compound & space group & theory & birefringence at long wavelengths \\
\hline
monoclinic titanium vanadium oxide (TiV$_{3}$O$_{8}$) & No. 5 & ML-r2SCAN+U shifted to the HSE06 gap & 0.150 \\
orthorhombic La$_{4}$SbO$_{8}$Br & No. 60 & ML-r2SCAN shifted to the HSE06 gap & 0.0207 \\
orthorhombic calcium zinc nitride (Ca$_{5}$ZnN$_{4}$) & No. 59 & ML-r2SCAN shifted to the HSE06 gap & 0.151 \\
orthorhombic LaZr$_{2}$Ti$_{2}$MnO$_{9}$ & No. 58 & ML-r2SCAN+U shifted to the HSE06 gap & 0.126 \\
monoclinic cesium potassium antimonide (Cs$_{2}$KSb) & No. 5 & ML-r2SCAN+rVV10 shifted to the HSE06 gap & 0.082 \\
triclinic strontium indium oxide (SrIn$_{5}$O$_{9}$) & No. 1 & ML-r2SCAN+rVV10 shifted to the HSE06 gap & 0.219 \\
Nb3Sb(AsO4)6 & R3 & ML-r2SCAN shifted to the HSE06 gap & 0.0171 \\
rhombohedral cesium potassium zinc hydride (CsK$_{4}$Zn$_{3}$H$_{11}$) & No. 160 & ML-r2SCAN shifted to the HSE06 gap & 0.0075 \\